Machine-learning estimates, not calculations

Formula	Space group	Case	Functional	Result
crystalline InGaZnO4, with Ga and Zn ordered in rows	-	Sr_Zn substitution beside a La_Ga substitution	surrogate HSE06	binding energy of the pair in charge state 0 0.1 eV
2H-WSe2	P63/mmc	Li on W's site next to O on Se's site	surrogate HSE06	binding energy (attraction positive) for Li_W(-1) + O_Se(0) → Li_W–O_Se(-1) 0.86 eV
beta-Si3N4	-	nearest-neighbour configuration of K at a site normally held by Si and a single Y atom replacing Si	ML-predicted HSE06	binding energy of the complex formed via K_Si(+1) + Y_Si(-1) → K_Si–Y_Si(0) 1.38 eV
zinc-blende ZnSe	-	Li on Zn's site next to P on Se's site	surrogate HSE06	neutral binding energy 1.05 eV